At the ML-r2SCAN+rVV10 level, NiB(010) grown on Ti3AlN(100) (remark: this method failed a lab check) shows a work of separation of 3.5 J/m².
At the ML-r2SCAN+rVV10 level, Bi2Te3(0001) grown on Te(10-10) (remark: this method failed a lab check) shows a work of separation of 0.3 J/m².
At the ML-r2SCAN+rVV10 level, Fe3Al2Si4(001) grown on YGa2(11-20) (remark: this method failed a lab check) shows a work of separation of 2.9 J/m².
According to ML-r2SCAN+rVV10, Be(0001) grown on CoF2(100) (remark: this method failed a lab check) has a work of separation of 1.2 J/m².
At the ML-r2SCAN+rVV10 level, ZrSi2(021) grown on Ge(110), lattice match 3 (remark: this method failed a lab check) shows a work of separation of 1.9 J/m².
According to ML-r2SCAN+rVV10, XeF4(10-2) grown on KO(010) (remark: this method failed a lab check) has a work of separation of 1.0 J/m².
At the ML-r2SCAN+rVV10 level, C2/m SrBi2O4(100) on R-3m CaCN2(01-12) (remark: this method failed a lab check) shows a work of separation of 0.4 J/m².
At the ML-r2SCAN+rVV10 level, MoSi2(001) grown on CuGaSe2(110) (remark: this method failed a lab check) shows a work of separation of 1.3 J/m².
At the ML-r2SCAN+rVV10 level, Sr3SnO(110) grown on SrH2(001) (remark: this method failed a lab check) shows a work of separation of 0.7 J/m².
At the ML-r2SCAN+rVV10 level, AlTaO4(010) grown on hexagonal CdSe(10-10) (remark: this method failed a lab check) shows a work of separation of 0.5 J/m².
According to ML-r2SCAN+rVV10, Cu(100) grown on TlInS2(0001) (remark: this method failed a lab check) has a work of separation of 0.7 J/m².
According to ML-r2SCAN+rVV10, TiAl(101) grown on HfS2(0001) (remark: this method failed a lab check) has a work of separation of 1.1 J/m².
According to ML-r2SCAN+rVV10, YSi(010) grown on Gd2Ti2O7(110), lattice match 2 (remark: this method failed a lab check) has a work of separation of 1.3 J/m².
According to ML-r2SCAN+rVV10, Ca4Bi2O(001) grown on Cu3Au(100) (remark: this method failed a lab check) has a work of separation of 1.6 J/m².
According to ML-r2SCAN+rVV10, Fm-3m LaTe(100) on P63/mmc K3Bi(10-10) (remark: this method failed a lab check) has a work of separation of 0.4 J/m².
According to ML-r2SCAN+rVV10, YRh2(111) grown on Hf3Ge2(100) (remark: this method failed a lab check) has a work of separation of 4.0 J/m².
According to ML-r2SCAN+rVV10, Sc2Se3(001) grown on ScTaO4(110) (remark: this method failed a lab check) has a work of separation of 1.0 J/m².
According to ML-r2SCAN+rVV10, Li2Te(111) grown on AlP(110) (remark: this method failed a lab check) has a work of separation of 0.4 J/m².
According to ML-r2SCAN+rVV10, AlGaAs2(001) [zincblende (100)] grown on LaBO3(101) (remark: this method failed a lab check) has a work of separation of 0.9 J/m².
According to ML-r2SCAN+rVV10, Sr(0001) grown on BiF3(100) (remark: this method failed a lab check) has a work of separation of 3.1 J/m².
At the ML-r2SCAN+rVV10 level, Fm-3m Al(100) on Cmcm Pd3Te2(110) (remark: this method failed a lab check) shows a work of separation of 2.7 J/m².
At the ML-r2SCAN+rVV10 level, NbP(103) grown on Nd2S3(100) (remark: this method failed a lab check) shows a work of separation of 0.8 J/m².
According to ML-r2SCAN+rVV10, cubic C(111) grown on InGaSb2(001) [zincblende (100)] (remark: this method failed a lab check) has a work of separation of 2.7 J/m².
According to ML-r2SCAN+rVV10, NiSi2(111) grown on CaTe(100) (remark: this method failed a lab check) has a work of separation of 0.6 J/m².
According to ML-r2SCAN+rVV10, SnS2(0001) grown on ScPd3(110) (remark: this method failed a lab check) has a work of separation of 2.1 J/m².
At the ML-r2SCAN+rVV10 level, Dy2O2Te(101) grown on Nb2B3(010) (remark: this method failed a lab check) shows a work of separation of 1.9 J/m².
According to ML-r2SCAN+rVV10, Ru5Si3(110) grown on Mg2V2O7(001) (remark: this method failed a lab check) has a work of separation of 1.3 J/m².
At the ML-r2SCAN+rVV10 level, I-42d CuInTe2(103) on I-42m Cu2CdSiTe4(001) (remark: this method failed a lab check) shows a work of separation of 0.6 J/m².
At the ML-r2SCAN+rVV10 level, MgAg(100) grown on KHgF3(100) (remark: this method failed a lab check) shows a work of separation of 3.9 J/m².
According to ML-r2SCAN+rVV10, Be(0001) grown on TaAs2(20-1) (remark: this method failed a lab check) has a work of separation of 1.9 J/m².
According to ML-r2SCAN+rVV10, C2 Ni5Ge3(100) on C2/m NbAs2(001), fit 2 (remark: this method failed a lab check) has a work of separation of 3.3 J/m².
According to ML-r2SCAN+rVV10, trigonal La2O3(0001) grown on MgF2(101), lattice match 2 (remark: this method failed a lab check) has a work of separation of 1.1 J/m².